Surrogate-model predictions

ML-r2SCAN+rVV10 predicts that TiAl(101) on NbB(010) (CrB structure) (remark: this method has passed no lab check, and failed one on pairs that react) has a reversible work per unit area to separate the interface into two free surfaces of 4 J/m2.
ML-r2SCAN+rVV10 predicts that cubic Ir(110) on cubic TaN(100) has a work per unit area to separate the interface into two free surfaces of 4.28 J/m2.
ML-r2SCAN+rVV10 gives cubic AgCl(100) on orthorhombic PbBi$_2$S$_4$(001) a work per unit area to separate the interface into two free surfaces of 0.66 J/m2.
ML-r2SCAN+rVV10 gives monoclinic SrGa$_4$O$_7$(110) on hexagonal LaSeF(10$\bar{1}$4) a work per unit area to separate the interface into two free surfaces of 1.35 J/m2.
ML-r2SCAN+rVV10 predicts that R-3c LaCuO3(01-12) on Fm-3m KF(100) (remark: this method failed a lab check: work of separation) has a work per unit area to separate the interface into two free surfaces of 1.04 J/m2.
ML-r2SCAN+rVV10 gives Im-3m Na(110) on Immm V3B4(110) a work per unit area to separate the interface into two free surfaces of 1.48 J/m2.
ML-r2SCAN+rVV10 predicts that Fm-3m VH2(111) on Pm-3m BaMoO3(111) has a work per unit area to separate the interface into two free surfaces of 2.83 J/m2.
ML-r2SCAN+rVV10 predicts that Fd-3m PrPt2(110) on R-3 CaSnO3(10-14) (remark: this method failed a lab check: work of separation) has a work per unit area to separate the interface into two free surfaces of 2.19 J/m2.
ML-r2SCAN+rVV10 predicts that monoclinic Ba$_2$ZnO$_3$(001) on tetragonal Ga$_2$AsP(001) [zincblende (100)] has a work per unit area to separate the interface into two free surfaces of 1.06 J/m2.
ML-r2SCAN+rVV10 predicts that monoclinic NbAs$_2$(20$\bar{1}$) on orthorhombic Y$_4$C$_5$(010) has a work per unit area to separate the interface into two free surfaces of 2.3 J/m2.
ML-r2SCAN+rVV10 predicts that Pb(111) on a TiSi-terminated Mn5Si3-structured Ti$_5$Si$_3$(10$\bar{1}$1) substrate (remark: this method has passed no lab check, and failed one on pairs that react) has a reversible work per unit area to separate the interface into two free surfaces of 1.68 J/m2.
ML-r2SCAN+rVV10 predicts that P63/mmc Mg(10-11) on P4/nmm PaAs2(001) has a work per unit area to separate the interface into two free surfaces of 1.39 J/m2.
ML-r2SCAN+rVV10 predicts that cubic NiAl(111) on hexagonal Nd(0001) has a work per unit area to separate the interface into two free surfaces of 3.21 J/m2.
ML-r2SCAN+rVV10 predicts that Os(0001) on a MnP-structured PtSi(011) substrate (remark: this method has passed no lab check, and failed one on pairs that react) has a reversible work per unit area to separate the interface into two free surfaces of 3.67 J/m2.
ML-r2SCAN+rVV10 gives cubic NdSe(100) on orthorhombic SrZrO$_3$(101) (remark: this method failed a lab check: work of separation) a work per unit area to separate the interface into two free surfaces of 1.55 J/m2.
ML-r2SCAN+rVV10 predicts that tetragonal Ti$_5$Te$_4$(110) on cubic ZrCoBi(110) (remark: this method failed a lab check: work of separation) has a work per unit area to separate the interface into two free surfaces of 1.32 J/m2.
ML-r2SCAN+rVV10 gives rhombohedral CaSnO$_3$(01$\bar{1}$2) on cubic CsAu(110) a work per unit area to separate the interface into two free surfaces of 0.54 J/m2.
ML-r2SCAN+rVV10 gives trigonal Ti$_2$O(0001) on monoclinic CuAl(001) a work per unit area to separate the interface into two free surfaces of 3.72 J/m2.
ML-r2SCAN+rVV10 gives cubic Pd(100) on cubic NiMnSb(110) a work per unit area to separate the interface into two free surfaces of 3.61 J/m2.
ML-r2SCAN+rVV10 predicts that cubic LuRh$_2$(110) on cubic CaF$_2$(110) (remark: this method failed a lab check: work of separation) has a work per unit area to separate the interface into two free surfaces of 1.08 J/m2.
ML-r2SCAN+rVV10 gives cubic TmTl(111) on cubic ZrW$_2$(111) a work per unit area to separate the interface into two free surfaces of 3.83 J/m2.
ML-r2SCAN+rVV10 predicts that orthorhombic NiSi(011) on cubic Au(110) has a work per unit area to separate the interface into two free surfaces of 2.58 J/m2.
ML-r2SCAN+rVV10 gives Fd-3m YPt2(110) on P42/n Hf3Ge(100) a work per unit area to separate the interface into two free surfaces of 4.24 J/m2.
ML-r2SCAN+rVV10 predicts that Pm-3m LuPd(110) on Cmcm YSi(010) has a work per unit area to separate the interface into two free surfaces of 1.71 J/m2.
ML-r2SCAN+rVV10 predicts that Ga(010) on a SiO$_2$(001) (α-cristobalite type) substrate (remark: this method failed a lab check: a work of adhesion's change between two substrates) has a reversible work per unit area to separate the interface into two free surfaces of 1.6 J/m2.
ML-r2SCAN+rVV10 gives Fm-3m NaBr(100) on P-4m2 HgCdTe2(001) [zincblende (100)] a work per unit area to separate the interface into two free surfaces of 0.21 J/m2.
ML-r2SCAN+rVV10 predicts that orthorhombic Cu$_3$Ge(001) on orthorhombic Cu$_2$MgSiSe$_4$(010) (remark: this method failed a lab check: work of separation) has a work per unit area to separate the interface into two free surfaces of 0.87 J/m2.
ML-r2SCAN+rVV10 predicts that Pmmn Cu3Sn(100) on P63/mmc Re(0001) has a work per unit area to separate the interface into two free surfaces of 4.05 J/m2.
ML-r2SCAN+rVV10 gives C2/m Nb6C5(021) on Cmcm ScSi(010) a work per unit area to separate the interface into two free surfaces of 2.57 J/m2.
ML-r2SCAN+rVV10 predicts that cubic VN(100) on TiSi$_2$(001) [Fddd] has a work per unit area to separate the interface into two free surfaces of 2.11 J/m2.
ML-r2SCAN+rVV10 predicts that tetragonal Zr$_5$Te$_4$(100) on orthorhombic Ni$_2$Si(001) has a work per unit area to separate the interface into two free surfaces of 1.88 J/m2.
ML-r2SCAN+rVV10 predicts that trigonal TiSe$_2$(0001) on tetragonal Ba$_2$OTe(001) (remark: this method failed a lab check: work of separation) has a work per unit area to separate the interface into two free surfaces of 0.43 J/m2.